{"formula": "Mn9Ga3Pb7C8", "sg": "C2/m", "xc": "ML-r2SCAN", "hydrostatic bulk modulus [GPa]": 45}
{"formula": "AgCaPS4", "sg": "Pna21", "xc": "ML-r2SCAN", "hydrostatic bulk modulus [GPa]": 36}